Surrogate-model predictions

TaC (Fm3̄m, cubic), vacancy-assisted diffusion of substitutional Li on Ta sites, rock-salt
functional: ML-predicted r2SCAN meta-GGA
migration barrier: 4.17 eV

ZnO (P63mc), N migration by the interstitial mechanism, wurtzite, charge +3
functional: surrogate r2SCAN meta-GGA
migration barrier: 1.41 eV

Y2O3 (Ia-3), P migration by the interstitial mechanism, bixbyite, charge -1
functional: ML-r2SCAN meta-GGA
migration barrier: 1.31 eV

HfO2 (P21/c), N migration by the interstitial mechanism, monoclinic, charge +1
functional: surrogate HSE06 hybrid DFT
migration barrier: 2.47 eV

SiC (F4̄3m, cubic), vacancy-assisted diffusion of substitutional Ta on C sites, 3C, singly negative
functional: ML-predicted r2SCAN meta-GGA
migration barrier: 5.08 eV

Si₃N₄ (P6₃/m, hexagonal), interstitial C (Cᵢ) diffusion, β-phase, doubly negative
functional: ML-HSE06 hybrid DFT
migration barrier: 1.07 eV

GaAs, interstitial Ni (Niᵢ) diffusion, doubly positive
functional: estimated HSE06 hybrid DFT
migration barrier: 0.75 eV

Al₂O₃ (C2/m, monoclinic), vacancy-assisted diffusion of substitutional K on Al sites, θ-phase, net charge -5
functional: ML-estimated r2SCAN meta-GGA
migration barrier: 2.84 eV

WSe₂ (P6₃/mmc, hexagonal), interstitial Cu (Cuᵢ) diffusion, bulk 2H, doubly positive
functional: ML-predicted r2SCAN meta-GGA
migration barrier: 0.59 eV

GaSb, interstitial Cu (Cuᵢ) diffusion, net charge 0
functional: surrogate r2SCAN meta-GGA
migration barrier: 0.25 eV

CaF₂ (Fm3̄m, cubic), interstitial La (Laᵢ) diffusion, fluorite-type, triply positive
functional: ML-HSE06 hybrid DFT
migration barrier: 2.88 eV

C (Fd3̄m, cubic), interstitial Fe (Feᵢ) diffusion, diamond-cubic, doubly positive
functional: surrogate r2SCAN meta-GGA
migration barrier: 1.96 eV

ZrO₂ (P4₂/nmc, tetragonal), interstitial Ga (Gaᵢ) diffusion, tetragonal, singly positive
functional: estimated HSE06 hybrid DFT
migration barrier: 1.66 eV

Si, interstitial Ga (Gaᵢ) diffusion, singly negative
functional: ML-predicted HSE06 hybrid DFT
migration barrier: 0.96 eV

BAs (F4̄3m, cubic), vacancy-assisted diffusion of substitutional Ca on B sites, zinc-blende, doubly positive
functional: ML-estimated r2SCAN meta-GGA
migration barrier: 3.38 eV

MgO (Fm-3m), Ge migration by the interstitial mechanism, rock-salt, charge +4
functional: estimated r2SCAN meta-GGA
migration barrier: 2.68 eV

HfSiO₄ (I4₁/amd, tetragonal), interstitial Mo (Moᵢ) diffusion, zircon-type, net charge +6
functional: estimated r2SCAN meta-GGA
migration barrier: 1.36 eV

BN (F-43m), Cr migration by the interstitial mechanism, zinc-blende, charge +2
functional: ML-predicted r2SCAN meta-GGA
migration barrier: 2.44 eV

ZnTe (F-43m), Ti migration by the vacancy mechanism, zinc-blende, on Zn's site, paired with a vacancy of Zn, charge 0
functional: ML-r2SCAN meta-GGA
migration barrier: 1.41 eV

GaP, interstitial Zr (Zrᵢ) diffusion, net charge +4
functional: estimated HSE06 hybrid DFT
migration barrier: 2.32 eV

BeO (P63mc), S migration by the interstitial mechanism, wurtzite, charge +2
functional: ML-HSE06 hybrid DFT
migration barrier: 1.94 eV

SnO2 (P42/mnm), Br migration by the interstitial mechanism, rutile, charge -1
functional: surrogate HSE06 hybrid DFT
migration barrier: 0.39 eV

Ir, vacancy-assisted diffusion of substitutional In on Ir sites
functional: ML-predicted r2SCAN meta-GGA
migration barrier: 2.69 eV

Cu₂O (Pn3̄m, cubic), interstitial Ar (Arᵢ) diffusion, cuprite, net charge 0
functional: ML-predicted HSE06 hybrid DFT
migration barrier: 0.33 eV

Sc₂O₃ (Ia3̄, cubic), vacancy-assisted diffusion of substitutional F on O sites, bixbyite, singly positive
functional: ML-estimated r2SCAN meta-GGA
migration barrier: 2.29 eV

LaAlO₃ (R3̄c, rhombohedral), interstitial N (Nᵢ) diffusion, rhombohedral, singly positive
functional: ML-estimated r2SCAN meta-GGA
migration barrier: 1.58 eV

Y₃Al₅O₁₂ (Ia3̄d, cubic), interstitial Hf (Hfᵢ) diffusion, garnet, net charge +4
functional: ML-r2SCAN meta-GGA
migration barrier: 1.8 eV

TiC (Fm3̄m, cubic), vacancy-assisted diffusion of substitutional Ni on Ti sites, rock-salt
functional: surrogate r2SCAN meta-GGA
migration barrier: 4.64 eV

ZnS (F4̄3m, cubic), interstitial Al (Alᵢ) diffusion, zinc-blende, singly positive
functional: ML-estimated r2SCAN meta-GGA
migration barrier: 1.07 eV

Nb, vacancy-assisted diffusion of substitutional Cr on Nb sites
functional: surrogate r2SCAN meta-GGA
migration barrier: 1.02 eV

NiSi (Pnma), Te migration by the vacancy mechanism, orthorhombic, on Ni's site, paired with a vacancy of Ni
functional: ML-predicted r2SCAN meta-GGA
migration barrier: 2.39 eV

Pt (Fm-3m), Sb migration by the vacancy mechanism, fcc, on Pt's site, paired with a vacancy of Pt
functional: ML-predicted r2SCAN meta-GGA
migration barrier: 1.37 eV